Calculated results with some random noise added

approximate HSE06 gives Y on Hf's site in monoclinic HfO2 (P21/c) an acceptor level (0/−1) above Ev of 0.48 eV.